Machine-learning estimates, not calculations

Crystal	Symmetry	Case	Functional	Remark	Result
wurtzite AlN	-	arsenic on the nitrogen site paired with gallium replacing an aluminum atom	estimated HSE06	-	pair binding energy (As_N(+1) + Ga_Al(0) → As_N–Ga_Al(+1)) 0.19 eV
low quartz (SiO2)	-	Sr on the Si sublattice as a nearest neighbour of the Cu_i defect	estimated HSE06	shallow levels aren't counted	transition level for 0/-1 relative to the VBM 2.92 eV
GaN	P63mc	interstitial Ag diffusion, wurtzite, charge +1	estimated r2SCAN	-	migration barrier 0.78 eV
monoclinic HfO2	P21/c	single Nb atom replacing Hf adjacent to one In atom in place of a host Hf atom	ML-estimated HSE06	shallow levels aren't counted	transition level above valence band (-1/-2) 4.74 eV
Al2O3	R-3c	Pd_int^+1, corundum	ML-predicted HSE06	-	rate-limiting migration barrier 1.97 eV
monoclinic ZrO2	P21/c	barium replacing a zirconium atom next to yttrium in place of one zirconium atom	ML-predicted HSE06	shallow levels aren't counted	charge transition level (+2/+1) below the conduction band minimum 4.9 eV